Neural-network predictions for known or invented materials (not calculations).

ML-DFT-r2SCAN run on Pd6PtSi (R-3) finished: unscreened plasma frequency = 3.91 eV